Estimates for ideal, clean interfaces

compound & method & remark & W$_{sep}$ [J/m^2] \\
\hline
CaO$_{2}$H$_{2}$ (0001)/Zn$_{2}$SnO$_{4}$ (101) [spinel (111)] & surrogate r2SCAN+rVV10 & - & 1.01 \\
Ru$_{5}$Si$_{3}$ (110)/trigonal Si$_{3}$N$_{4}$ (10$\bar{1}$0) & surrogate r2SCAN+rVV10 & this method failed a lab check: work of separation & 2.37 \\
Re (0001)/β-gallia-type Al$_{2}$O$_{3}$ (100) stack & surrogate r2SCAN+rVV10 & this method failed a lab check: a work of adhesion's change between two substrates & 0.84 \\
Au (100)/CaMg$_{2}$Bi$_{2}$ (0001) & surrogate r2SCAN+rVV10 & this method failed a lab check: work of separation & 1.63 \\
PbS (111)/K$_{2}$SO$_{4}$ (001) & surrogate r2SCAN+rVV10 & - & 0.42 \\
Sc$_{2}$O$_{3}$ (110)/BaCO$_{3}$ (001) & surrogate r2SCAN+rVV10 & - & 0.8 \\
Cmcm HfTe5(010) on P4/mbm YB4(100) & surrogate r2SCAN+rVV10 & - & 1.3 \\
Fddd TiSi2(111) on P21/c MoO2(10-1) & surrogate r2SCAN+rVV10 & - & 1.68 \\
C2/m Ni3Sn4(001) on Imma Zn2SnO4(001) [spinel (100)] & surrogate r2SCAN+rVV10 & this method failed a lab check: work of separation & 1.37 \\
Ir (110)/ErSb (100) & surrogate r2SCAN+rVV10 & - & 3.2 \\
Fm-3m Ag(100) on Fm-3m Rh(110) & surrogate r2SCAN+rVV10 & - & 2.97 \\
P63/mmc Ti(0001) on Fddd Ag2SO4(001) & surrogate r2SCAN+rVV10 & this method failed a lab check: work of separation & 2.98 \\
Fm-3m Au(100) on P4/nmm LaSF(101) & surrogate r2SCAN+rVV10 & this method failed a lab check: work of separation & 1.05 \\
V$_{3}$B$_{2}$ (201)/ZnAl$_{2}$O$_{4}$ (110) & surrogate r2SCAN+rVV10 & this method failed a lab check: work of separation & 2.68 \\
MnPd (101)/LiF (100) & surrogate r2SCAN+rVV10 & this method failed a lab check: work of separation & 0.52 \\
P4/mmm TiAl(001) on Pnma PdSi(011) & surrogate r2SCAN+rVV10 & - & 3.68 \\